Predictions of a model fitted to DFT for real and hypothetical materials (not calculations):

ML-r2SCAN meta-GGA run on trigonal NbNi2P2 (P-3m1, #164) finished: atomic volume = 13 Å³ per atom